Calculated results with some random noise added

* silicon, complex of a vacancy on the Si sublattice and the Al-on-Si substitution at nearest-neighbour separation: approximate HSE06 binding energy (positive if they attract) (Al_Si(-1) + v_Si(-1) → Al_Si–v_Si(-2)) 1.78 eV
* monoclinic HfO2, Lu-on-Hf substitution immediately neighbouring a single Y atom replacing Hf: approximate HSE06 (remark: the host may rearrange around Lu_Hf–Y_Hf(+1)) transition level above valence band (+1/0) 0.07 eV
* h-BN (space group P63/mmc), nearest-neighbor pair of N replacing a B atom and N substituting for B: approximate HSE06 association energy for N_B(0) + N_B(0) → N_B–N_B(0) 0.12 eV
* wurtzite GaN, single Ca atom replacing Ga and C substituting for Ga side by side: approximate HSE06 neutral-state association energy 4.24 eV
* monoclinic ZrO2 (space group P21/c), nearest-neighbour pair of the N-on-O substitution and Mg at a site normally held by Zr: approximate HSE06 pair binding energy (Mg_Zr(-2) + N_O(+2) → Mg_Zr–N_O(0)) 1.28 eV
* α-Al2O3, interstitial Cr atoms in the +3 charge state, unpaired electrons: 3: approximate HSE06 (remark: 1 of the search's elastic bands or relaxations gave no result, which could hide a lower path) migration barrier (along [0 0 1]) 3.96 eV
* wurtzite AlN, complex of substitutional Ti on the Al site and substitutional Be on the Al site at nearest-neighbour separation: approximate HSE06 energy released by the reaction Be_Al(0) + Ti_Al(+1) → Be_Al–Ti_Al(+1) 0.29 eV
* 4H-SiC, F_C-P_Si pair: approximate HSE06 binding energy (positive if they attract) (F_C(+1) + P_Si(+1) → F_C–P_Si(+2)) 0.29 eV
* α-quartz SiO2, complex of B replacing a Si atom and Sn replacing a Si atom: approximate HSE06 reaction energy gain for B_Si(-1) + Sn_Si(0) → B_Si–Sn_Si(-1) 0.37 eV
* HfZrO4, diffusing Ag interstitials carrying total charge +1, ordered ferroelectric: approximate HSE06 long-range migration barrier (along [1 0 0]) 1.09 eV
* β-Si3N4, nearest-neighbour configuration of the C_Si substitutional defect and C occupying one Si site: approximate HSE06 (remark: C_Si–C_Si(-4) may not be converged) complex binding energy, C_Si(-2) + C_Si(-2) → C_Si–C_Si(-4) 1.4 eV